ML-r2SCAN+rVV10 predicts that Cs3TlTaO3F3 (Pnma) has a magnetic moment of 0.000 μB per atom.
ML-DFT (r2SCAN) gives SrMn2Si2 (C2/c) a magnetic moment of 0.000 μB per atom.
ML-r2SCAN+rVV10 gives HgRh2Se4 (Fd-3m) a magnetic moment of 0.000 μB per atom.
ML-DFT (r2SCAN) gives La3Cu2Ge3PtBr6 (C2/m) a magnetic moment of 0.000 μB per atom.
ML-r2SCAN+rVV10 gives Sr4Hf3Ge(BO3)8 (R-3) a magnetic moment of 0.000 μB per atom.
ML-r2SCAN+D4 gives TbHfTe4 (P2/m) (remark: 4f moments left out) a magnetic moment of 0.000 μB per atom.
ML-DFT (r2SCAN) gives Ta5InMoN5 (Amm2) a magnetic moment of 0.000 μB per atom.
ML-DFT (r2SCAN) gives ScIrAg (Pnma) a magnetic moment of 0.000 μB per atom.